At the ML-HSE06 + SOC level, Cd0.625Zn0.375S/In0.8125Al0.1875As0.25P0.75, (001) orientation, at the in-plane lattice constant of InP (remark: this method failed a lab check) shows a conduction band offset ΔE_c (positive if lower in Zn0.375Cd0.625S) of 0.15 eV.